Machine-learning estimates, not calculations

crystal & theory & remark & work of separation [J m-2] \\
\hline
Tc(10$\bar{1}$1) (P6$_{3}$/mmc)/GdAlO$_{3}$(001) (Pnma) junction & ML-r2SCAN+rVV10 & this method failed a lab check: work of separation & 2.15 \\
FePt(001) (P4/mmm)/TiS$_{3}$(10$\bar{1}$) (P2$_{1}$/m) junction & ML-r2SCAN+rVV10 & this method failed a lab check: work of separation & 3.39 \\
I4/mmm TaNi2(112) on I41/a BaWO4(001) & ML-r2SCAN+rVV10 & this method failed a lab check: work of separation & 1.22 \\
β-NaFeO2-structured LiGaO$_{2}$(010)–Ta(110) interface & ML-r2SCAN+rVV10 & this method failed a lab check: a work of adhesion's change between two substrates & 2.6 \\
TaRu(101) (P4/mmm)/CoSi(100) (P2$_{1}$3) junction & ML-r2SCAN+rVV10 & - & 4.34 \\
KTbS$_{2}$(0001) (R$\bar{3}$m)/GaAs(111)B (F$\bar{4}$3m) junction & ML-r2SCAN+rVV10 & - & 0.8 \\
Nb$_{6}$C$_{5}$(110) (C2/m)/Ge$_{2}$Sb$_{2}$Te$_{5}$(0001) (P$\bar{3}$m1) junction & ML-r2SCAN+rVV10 & this method failed a lab check: work of separation & 1.92 \\
TaN(001) (rock salt type)–La(001) interface & ML-r2SCAN+rVV10 & this method has passed no lab check, and failed one on pairs that react & 1.99 \\